{"formula": "(01-15) Mg2Ta2Zn2O9 surface", "sg": "R3m", "case": "from the bulk band edges", "xc": "ML-r2SCAN meta-GGA", "ionization energy [eV]": 7.3}
{"formula": "(111) Mg26BeO27 surface", "sg": "Fm-3m", "xc": "ML-r2SCAN+rVV10", "surface energy [J/m²]": 2.5}
{"formula": "amorphous N34Nb33Hf33 oxide", "xc": "ML-r2SCAN+rVV10", "remark": "a learned potential made the glass", "formation energy [eV/atom]": -2.8}
{"formula": "Cs3Pb2PaTe6", "sg": "C2/m", "xc": "ML-r2SCAN+rVV10", "hole mass [m_e]": 1.1}
{"formula": "Al0.75La0.15Si0.1O1.55 glass", "xc": "an ML model of a learned potential", "density [g/cm³]": 3.5}
{"formula": "single-layer WSe2/NbC(100) interface", "xc": "ML-r2SCAN+rVV10 with HSE06 band edges", "remark": "this method failed a lab check", "electron barrier [eV]": 0.4}
{"formula": "C4H12Cl4Se2Te", "sg": "P21/c", "xc": "ML-r2SCAN+rVV10", "electron effective mass [electron masses]": 1.2}
{"formula": "P-3m1 Zr5Te6(10-11) on P21 Te2O5(001)", "xc": "ML-r2SCAN+rVV10 with HSE06 band edges", "remark": "this method failed a lab check", "electron barrier [eV]": 0.5}
{"formula": "MgScMnCd3Se3S4", "sg": "C2/c", "case": "S and Mn on each other's sites, charge: 0", "xc": "ML-r2SCAN+rVV10", "energy to exchange two nearby atoms [eV]": 2.9}
{"formula": "AlNb3O9", "sg": "P-6c2", "xc": "ML-r2SCAN meta-GGA", "remark": "without LO-TO splitting", "highest zone-center phonon [cm⁻¹]": 1033}
{"formula": "Ta5GaCo2N4", "sg": "R-3", "xc": "ML-DFT (PBEsol)", "bulk modulus [GPa]": 278}
{"formula": "(116) KCo2Ge2 surface", "sg": "I4/mmm", "xc": "ML-r2SCAN meta-GGA", "work function [eV]": 3.2}
{"formula": "Ga(010) on B-ended ScB2(0001) (aluminium diboride structure)", "xc": "ML-r2SCAN+rVV10", "remark": "this method failed a lab check", "work of separation [J/m²]": 3.2}
{"formula": "single-layer MoTe2/ZrSiSe interface", "xc": "ML-r2SCAN+rVV10 with HSE06 band edges", "remark": "this method failed a lab check", "electron barrier [eV]": 1.2}
{"formula": "(101) Mn2FeSi surface", "sg": "I4/mmm", "xc": "ML-r2SCAN meta-GGA", "work function [eV]": 3.9}
{"formula": "KCuU2V2O12", "sg": "Pc", "case": "N on O's site", "xc": "an ML model of the study of a defect (r2SCAN, against HSE06's band edges, with one trapped carrier's self-interaction removed)", "remark": "further charges may be stable", "defect's formation energy in mid-gap, under the growth that favours it [eV]": 3.4}
{"formula": "RhPb2 deposited on 3C-SiC(001)", "xc": "ML-r2SCAN with HSE06 band edges", "remark": "this method failed a lab check", "electron barrier [eV]": 0.7}
{"formula": "AlN(0001)A/SrV2O6(100) heterojunction", "xc": "ML-r2SCAN+rVV10 with HSE06 band edges", "valence offset (film less substrate) [eV]": 1.3}
{"formula": "La(001) on MoSi-terminated Mo3Si(001) (A15 structure)", "xc": "ML-r2SCAN+rVV10", "remark": "this method failed a lab check", "work of separation [J/m²]": 2.9}
{"formula": "Li3Al2AsO6", "sg": "C2/m", "xc": "ML-r2SCAN+U", "hole mass [m_e]": 1.7}
{"formula": "ZrO2–largely disordered HfPt interface", "xc": "ML-r2SCAN meta-GGA", "remark": "a learned potential made the glass", "unrelaxed work of separation [J/m²]": 4.5}
{"formula": "La6Cu2Fe", "sg": "Immm", "xc": "ML-r2SCAN meta-GGA", "formation energy [eV per atom]": 0.0}
{"formula": "single-layer PbI2/ZrSiTe interface", "xc": "ML-r2SCAN+rVV10", "unrelaxed work of separation [J/m²]": 0.2}
{"formula": "(0001) Lu2Co3Ru surface", "sg": "P63/mmc", "xc": "ML-r2SCAN meta-GGA", "surface energy [J/m²]": 1.9}